CaHBr(001) (P4/nmm) grown on CdSiAs₂(101) (I4̄2d) was studied in ML-r2SCAN+rVV10 with HSE06 band edges, where its valence offset (film less substrate) equals -2.57 eV. mullite-type LaMn₂O₅ was studied in ML-r2SCAN+U and HSE06, where its static dielectric constant equals 14.6.